Surrogate-model predictions for possibly hypothetical materials (not first-principles results).

With ML-DFT-r2SCAN, we obtain for Si8SnGe in R-3m, rhombohedral a shear modulus of elasticity of 58 GPa.
Calculations on Ti4ZnC2As in P-6m2, hexagonal with ML-DFT-r2SCAN yield a shear modulus of elasticity of 87 GPa.